Rough figures, taken from calculations and perturbed at random

Q: What does approximate HSE06 give for the calcium-calcium pair (Ca<sub>Ga</sub>–Ca<sub>Ga</sub>) in wurtzite GaN?
A: The transition level above valence band (-1/-2) is 1.74 eV.

Task: estimate the approximate HSE06 result for Ga on Hf's site next to Sr on Hf's site in HfZrO4 in Pc (an ordered alloy) (remark: the host may rearrange around Ga_Hf–Sr_Hf(0)).
Answer: binding energy (positive if they attract) (between neutral defects) 1.15 eV